CaAs in No. 12 / ML-r²SCAN+rVV10 / plasma frequency ω<sub>p</sub> 0.8 eV
Co<sub>3</sub>CrN in No. 221 / ML-r²SCAN / plasma frequency ω<sub>p</sub> 3.0 eV
NpAg<sub>6</sub>Rh<sub>2</sub>F<sub>18</sub> in No. 12 / ML-r²SCAN+U / plasma frequency ω<sub>p</sub> 0.4 eV
Ba2AgAu2 in Immm / ML-r²SCAN / plasma frequency ω<sub>p</sub> 3.7 eV